Estimates for ideal, clean interfaces

film of α-Co2Si(100) on monoclinic BiVO4(010) | ML-r2SCAN+rVV10 (remark: this method failed a lab check: work of separation) | interface separation energy: 1.89 J/m2
film of AlB2-type ThNi2(0001) on Cu3Au-type HfIr3(111) | ML-r2SCAN+rVV10 | interface separation energy: 4.52 J/m2
TiSi(110) with an Al(111) overlayer | ML-r2SCAN+rVV10 (remark: this method has passed no lab check, and failed one on pairs that react) | work of interfacial separation per unit area: 2.1 J/m2
film of cubic PtP2(100) on tetragonal BaZrN2(001) | ML-r2SCAN+rVV10 | interface separation energy: 1.08 J/m2
Im-3m Ta(110) on Pm-3m LaZn(100) | ML-r2SCAN+rVV10 | interface separation energy: 3.31 J/m2
Pm-3m CoAl(110) on I-4 Ni3P(110) | ML-r2SCAN+rVV10 | interface separation energy: 3.32 J/m2
I4/mmm Rb2HgO2(001) on R-3 CaPdF6(11-20) | ML-r2SCAN+rVV10 | interface separation energy: 0.76 J/m2
film of D0a Cu3Al(001) on wurtz-stannite AgCd2GaS4(010) | ML-r2SCAN+rVV10 (remark: this method failed a lab check: work of separation) | interface separation energy: 1.16 J/m2
film of MgCu2-type YPt2(110) on orthorhombic Rb2PtS2(001) | ML-r2SCAN+rVV10 (remark: this method failed a lab check: work of separation) | interface separation energy: 0.99 J/m2
I-42m V3S(110) on P63/mmc Cd(0001) | ML-r2SCAN+rVV10 | interface separation energy: 1.59 J/m2
film of tetragonal MoSi2(101) on tetragonal WSi2(101) | ML-r2SCAN+rVV10 | interface separation energy: 5.43 J/m2
film of rhombohedral PdCoO2(01-15) on cubic NaF(100) | ML-r2SCAN+rVV10 (remark: this method failed a lab check: work of separation) | interface separation energy: 0.51 J/m2